Estimated by a model fitted to DFT

orthorhombic dinickel germanide (100) with an orthorhombic iridium monosilicide (101) overlayer
functional: surrogate r²SCAN+rVV10
interfacial work of separation: 2.93 J m-2

cubic ZrRu(110) with a cubic LaRu2(100) overlayer
functional: surrogate r²SCAN+rVV10
interfacial work of separation: 3.63 J m-2

orthorhombic lanthanum yttrium oxide (100) with a cubic indium monotelluride (100) overlayer
functional: surrogate r²SCAN+rVV10
remark: this method failed a lab check: work of separation
interfacial work of separation: 0.74 J m-2

Fm-3m ZrN(100) on Pnma IrSi(101)
functional: surrogate r²SCAN+rVV10
interfacial work of separation: 2.53 J m-2

hexagonal zinc(0001) with a hexagonal nickel antimonide (0001) overlayer
functional: surrogate r²SCAN+rVV10
interfacial work of separation: 2.57 J m-2

cubic tantalum(100) with a cubic niobium monoxide (100) overlayer
functional: surrogate r²SCAN+rVV10
interfacial work of separation: 4.02 J m-2

rhombohedral thallium bismuth telluride (0001) with an orthorhombic BaCu2S2(101) overlayer
functional: surrogate r²SCAN+rVV10
interfacial work of separation: 0.5 J m-2

monoclinic zinc metavanadate (201) with a cubic hafnium nitride (100) overlayer
functional: surrogate r²SCAN+rVV10
remark: this method failed a lab check: work of separation
interfacial work of separation: 2.72 J m-2

trigonal Co2AlSi2(11-20) with a cubic niobium nitride (100) overlayer
functional: surrogate r²SCAN+rVV10
interfacial work of separation: 2.24 J m-2

cubic copper(111) with a cubic TbZn(100) overlayer
functional: surrogate r²SCAN+rVV10
interfacial work of separation: 3.01 J m-2

orthorhombic SrSn(001) with a tetragonal iron platinum (101) overlayer
functional: surrogate r²SCAN+rVV10
interfacial work of separation: 2.02 J m-2

cubic thorium(111) with a tetragonal tin(110) overlayer
functional: surrogate r²SCAN+rVV10
interfacial work of separation: 2.32 J m-2